README: all listed values are machine-learned estimates of what the stated method would give and should not be cited as calculations or measurements. Some random noise has been added.

In the surrogate r2SCAN description of a single Te atom replacing Si at the interface of Si(001) with an overlayer of WSi2 (MoSi2 type) (remark: an idealized interface), the segregation energy (best interface site versus semiconductor bulk, negative values favour pile-up) is -1.9 eV.
Surrogate r2SCAN puts the dopant segregation energy (best interface site relative to the semiconductor interior, negative if the interface is preferred) for substitutional Sb at the interface of Ir (fcc) on Si(110) (remark: an idealized interface) at -1.02 eV.
The entry for the Cl_i defect at the junction of PdGe and Si(001) (remark: an idealized interface) records the surrogate r2SCAN segregation energy (minimum dopant energy over interface sites minus its energy within the semiconductor) as about -1.78 eV.
Note on Ga on the Si sublattice at the interface of Si(110) with an overlayer of Mo3Ge (A15) (remark: an idealized interface): interface segregation energy with surrogate r2SCAN is -1.0 eV.
Next is B on the Si sublattice placed at the YGa-on-Si(111) interface (remark: an idealized interface), where surrogate r2SCAN puts the bulk-to-interface transfer energy (dopant energy at the best interface site minus that in the semiconductor) at -0.8 eV.
The short answer is that the surrogate r2SCAN best-site segregation energy for the Ca5Ge3/Si(001) interface with Te on the Si sublattice (remark: an idealized interface) is -2.27 eV.
